Q: What does ML-r²SCAN+rVV10 give for Ca₄PbTe₅ in I4/m?
A: The elastic shear modulus is 26.3 GPa.

Q: What does ML-r²SCAN give for CuMg₄Pt₅ in P4/mmm?
A: The elastic shear modulus is 64 GPa.

Task: estimate the ML-GGA-PBEsol result for Zr7Si12 in P6/m.
Answer: elastic shear modulus 91 GPa

Q: What does ML-r²SCAN give for Zr4NiP2 in Cmcm?
A: The elastic shear modulus is 79 GPa.